# Surrogate-model predictions for possibly hypothetical materials (not simulated directly)

Calculations on La2TiSe4 in C2/m with ML-r2SCAN+rVV10 yield a cohesive energy per atom with spin-orbit coupling (SOC) of 5.34 eV per atom. Calculations on Rh4Pt14Ru3La7Ba7 in C222 with ML-r2SCAN yield an elastic constant C13 of 64 GPa. Calculations on BaTm2CuO5 in Immm with ML-r2SCAN+U (remark: 4f moments left out) yield a ferromagnetic stabilization energy relative to the lowest competing magnetic order of -38 meV per magnetic atom. With ML-r2SCAN+rVV10 shifted to the HSE06 gap, we obtain for C7H9Cl3GaN in P-1 a predicted energy difference ΔE (absorption onset minus band gap) of 0.063 eV.